crystal  symmetry  case  method  remark  result
MgO (100) [Fm3̄m] deposited on TeO₂ (101) [P4₁2₁2]  -  -  ML-r2SCAN+rVV10 with HSE06 band edges  -  band offset CBM(film) − CBM(substrate) 3.0 eV
Ba₆B₄SbPd₅Rh  P6₃/mmc, hexagonal  -  ML-r2SCAN meta-GGA  -  interband ε_2 at 1 eV 18
Ag₁₇Mg₂  R3̄m, rhombohedral  -  ML-r2SCAN meta-GGA  -  ε_1 at 633 nm -18
Bi₂CdSr₂  Ibam, orthorhombic  -  ML-r2SCAN+rVV10  -  N(E_F) 0.023 per eV per atom
Ag₄Mg₅Ba  P4/mmm, tetragonal  -  ML-r2SCAN meta-GGA  -  lowest plasmon excitation energy 8 eV
Al₂LaGe₂  P3̄m1, trigonal  -  ML-r2SCAN meta-GGA  -  percentage of solar radiation absorbed by an opaque slab 50 %
zinc-blende AlSb  -  -  ML-r2SCAN+rVV10  -  width of the widest forbidden frequency range between phonon bands 120 cm-1
CdF₂ (110) [Fm3̄m]/Al₂O₃ (0001) [R3̄c]  -  -  ML-r2SCAN+rVV10  -  interfacial dipole -0.4 eV
RbSmO₂ (0001) [R3̄m] deposited on RbSmO₂ (101̄4) [R3̄m]  -  -  ML-r2SCAN+rVV10 with HSE06 band edges  4f levels left out  band offset CBM(film) − CBM(substrate) 1.8 eV
Co₆Pm₃Ba₁₆Si₈  P321, trigonal  -  ML-r2SCAN meta-GGA  -  cohesive energy of the solid 3.7 eV per atom
Zr3Ir2Fe  P4/mmm  -  ML-r2SCAN meta-GGA  -  bulk resistivity times mean free path along the axis where the product is largest 18 ×10⁻¹⁶ Ω m²
SnCdSbP  Cc, monoclinic  Ge at the P position (Ge_{P})  ML-r2SCAN+rVV10 with HSE06 band edges  further charges may be stable  trap depth E_c − E_t (0/1-) 0.6 eV